Surrogate-model predictions

R-3c Al6Ge5(11-20) on C2221 Y3TaO7(110) | ML-predicted r2SCAN+rVV10 | work of separation per unit area 1.59 J/m2
BaAg$_5$(0001)/PdGa(100) junction | ML-predicted r2SCAN+rVV10 | work of separation per unit area 1.97 J/m2
Li(110)/Zr(0001) junction | ML-predicted r2SCAN+rVV10 | work of separation per unit area 1.95 J/m2
Na(111)/Ti$_2$AlN(0001) junction | ML-predicted r2SCAN+rVV10 | work of separation per unit area 1.55 J/m2
Zr$_5$Si$_3$(10$\bar{1}$0)/CuInS$_2$(110) junction | ML-predicted r2SCAN+rVV10 (remark: this method failed a lab check: work of separation) | work of separation per unit area 2.76 J/m2
AlTi$_4$N$_3$(0001)/YbIn(110) junction | ML-predicted r2SCAN+rVV10 | work of separation per unit area 3.14 J/m2
Pbcn FeAl3Si2(100) on P42/mnm RuO2(100) | ML-predicted r2SCAN+rVV10 | work of separation per unit area 3.18 J/m2
Hf$_2$Si(211)/VNi$_3$(112) junction | ML-predicted r2SCAN+rVV10 | work of separation per unit area 4.48 J/m2